HgMg2CaO4 (space group P-3); ML-r²SCAN; E_coh per atom 4.44 eV atom⁻¹
tetragonal Tl₂Pb₂SmCu₃O₈ (space group P4/mmm); ML-r2SCAN shifted to the HSE06 gap; long-wavelength birefringence 0.108